Estimates for ideal, clean interfaces

WSi2(110) on top of CaCd2As2(10-11) by surrogate r²SCAN+rVV10 (remark: this method failed a lab check: work of separation) → work per unit area to separate the interface into two free surfaces 1.51 J/m^2